Estimated by a model fitted to DFT

estimated r2SCAN+rVV10 gives Pnna GeAsSe(001) on P-3m1 Cs2PtC2(11-20) a work per unit area to separate the interface into two free surfaces of 0.57 J/m^2.
estimated r2SCAN+rVV10 predicts that the Pm3̄m Ni₃Si(100)/Pa3̄ SrN₂O₆(100) interface (remark: this method failed a lab check: work of separation) has a work per unit area to separate the interface into two free surfaces of 0.78 J/m^2.
estimated r2SCAN+rVV10 gives the P4/mmm MnAl(001)/Cmc2₁ Y₃GaO₆(110) interface (remark: this method failed a lab check: work of separation) a work per unit area to separate the interface into two free surfaces of 1.31 J/m^2.
estimated r2SCAN+rVV10 gives the I4̄3d Y₂C₃(100)/Cmc2₁ Cs₂Se₃(010) interface (remark: this method failed a lab check: work of separation) a work per unit area to separate the interface into two free surfaces of 1.42 J/m^2.
estimated r2SCAN+rVV10 predicts that P213 RuSi(110) on I-42d CuInSe2(110) has a work per unit area to separate the interface into two free surfaces of 1.45 J/m^2.
estimated r2SCAN+rVV10 predicts that the Pm3̄m NdZn(110)/P2₁/c Pd₇Se₂(101̄) interface has a work per unit area to separate the interface into two free surfaces of 3.18 J/m^2.
estimated r2SCAN+rVV10 gives the I4/mmm TiH₂(101)/Pm3̄m FeNi₃(110) interface a work per unit area to separate the interface into two free surfaces of 3.56 J/m^2.
estimated r2SCAN+rVV10 predicts that the P6₃/mmc Ti₂InN(0001)/Cmmm BiTi₈O₇(010) interface has a work per unit area to separate the interface into two free surfaces of 3.38 J/m^2.
estimated r2SCAN+rVV10 gives Pm-3m YAg(100) on P-3m1 MgCl2(0001) (remark: this method failed a lab check: work of separation) a work per unit area to separate the interface into two free surfaces of 0.33 J/m^2.
estimated r2SCAN+rVV10 predicts that the Pn3̄m Ag₂O(110)/P4̄m2 AlInAs₂(100) [zincblende (110)] interface has a work per unit area to separate the interface into two free surfaces of 1.94 J/m^2.
estimated r2SCAN+rVV10 gives the Pm3̄m LaPb₃(110)/Pn3̄m SiC₂N₄(100) interface (remark: this method failed a lab check: work of separation) a work per unit area to separate the interface into two free surfaces of 1.3 J/m^2.
estimated r2SCAN+rVV10 gives Im-3m Mo(110) on P42/ncm AuI(001) (remark: this method failed a lab check: work of separation) a work per unit area to separate the interface into two free surfaces of 1.35 J/m^2.
estimated r2SCAN+rVV10 predicts that the I4̄2d AgGaSe₂(101)/P4̄m2 AlInP₂(100) [zincblende (110)] interface has a work per unit area to separate the interface into two free surfaces of 0.76 J/m^2.
estimated r2SCAN+rVV10 predicts that R-3m RbHoS2(11-20) on Fm-3m RaF2(111) has a work per unit area to separate the interface into two free surfaces of 0.79 J/m^2.
estimated r2SCAN+rVV10 predicts that the P6₃/mmc TlInS₂(101̄2)/Pm3̄m KMgH₃(110) interface has a work per unit area to separate the interface into two free surfaces of 0.8 J/m^2.
estimated r2SCAN+rVV10 predicts that P42/mnm TaO2(101) on Pnma NdGaO3(001) (remark: this method failed a lab check: work of separation) has a work per unit area to separate the interface into two free surfaces of 2.3 J/m^2.
estimated r2SCAN+rVV10 gives the Fm3̄m Ag(110)/Pm3̄n Mo₃Si(110) interface a work per unit area to separate the interface into two free surfaces of 3.27 J/m^2.
estimated r2SCAN+rVV10 predicts that Pm-3n V3Sb(111) on Pbcn Mo2C(101) has a work per unit area to separate the interface into two free surfaces of 5.27 J/m^2.
estimated r2SCAN+rVV10 predicts that the Cmcm TaB(001)/Cmmm BiTi₈O₇(010) interface has a work per unit area to separate the interface into two free surfaces of 2.86 J/m^2.
estimated r2SCAN+rVV10 predicts that the Cmcm Fe₃Al₂Si₄(010)/Im3̄m Li(110) interface has a work per unit area to separate the interface into two free surfaces of 2.08 J/m^2.
estimated r2SCAN+rVV10 gives the Fm3̄m Co₂MnGa(110)/P3₁21 BaZnO₂(011̄2) interface (remark: this method failed a lab check: work of separation) a work per unit area to separate the interface into two free surfaces of 1.84 J/m^2.
estimated r2SCAN+rVV10 gives the Ti₅Si₃(101̄0)/Co(0001) interface (remark: this method has passed no lab check, and failed one on pairs that react) a reversible work per unit area to separate the interface into two free surfaces of 4.4 J/m^2.
estimated r2SCAN+rVV10 gives P-4m2 Si3Ge(110) [diamond structure (100)] on P213 ZrOS(100) a work per unit area to separate the interface into two free surfaces of 2.11 J/m^2.
estimated r2SCAN+rVV10 gives the P6₃/mmc Hf(0001)/P6₃/mmc Lu(0001) interface a work per unit area to separate the interface into two free surfaces of 3.29 J/m^2.
estimated r2SCAN+rVV10 gives the Pmmn TaNi₃(010)/Pnma BiF₃(010) interface (remark: this method failed a lab check: work of separation) a work per unit area to separate the interface into two free surfaces of 1.59 J/m^2.
estimated r2SCAN+rVV10 gives Pm-3m VRh3(111) on P63/mmc Zn(0001) a work per unit area to separate the interface into two free surfaces of 3.65 J/m^2.
estimated r2SCAN+rVV10 gives the P3̄m1 HfTe₂(0001)/P2₁/m NbSe₃(101̄) interface a work per unit area to separate the interface into two free surfaces of 0.26 J/m^2.
estimated r2SCAN+rVV10 predicts that Fd-3m ScNi2(111) on Im-3m W(110) has a work per unit area to separate the interface into two free surfaces of 4.98 J/m^2.
estimated r2SCAN+rVV10 gives P-3m1 BaMg2P2(0001) on Fm-3m K2Pt(110) a work per unit area to separate the interface into two free surfaces of 0.71 J/m^2.
estimated r2SCAN+rVV10 gives the Fm3̄m VN(100)/P6̄m2 TaN(112̄0) interface a work per unit area to separate the interface into two free surfaces of 3.49 J/m^2.
estimated r2SCAN+rVV10 gives Pnma BiF3(101) on P-3m1 SrMg2Sb2(0001) a work per unit area to separate the interface into two free surfaces of 0.9 J/m^2.
estimated r2SCAN+rVV10 predicts that Cu3Au(111) on BaWO4(001) (scheelite structure) (remark: this method failed a lab check: a work of adhesion's change between two substrates) has a reversible work per unit area to separate the interface into two free surfaces of 0.58 J/m^2.